Estimates, from a fitted model

For each compound: ML-estimated linear thermal expansion coefficient [10⁻⁶/K]; ML-estimated highest phonon frequency [THz]
RuSi2: 7.2 14.6
fluorine: 44.1 33.2
LiDySi (lithium dysprosium silicide): 12.9 10.9
Zn2NiH4Pd4O9: 11.3 51.8
Tb2Mn2Nb: 11.8 7.24
Zr0.96Nb0.04 intermetallic: 6.9 5.53
Ca3Cr2As2N2: 12.3 20.4
BaY2Cu5O9 (barium yttrium copper oxide): 12.1 18.8